Calculated results with some random noise added

Task: estimate the approximate hybrid DFT (HSE06) result for H at an interstitial site adjacent to a vacancy on the Zr sublattice in monoclinic ZrO2 [P21/c, #14] (remark: the host may rearrange around v_Zr–H_i(0)).
Answer: (0/3-) level relative to the valence band maximum 1.97 eV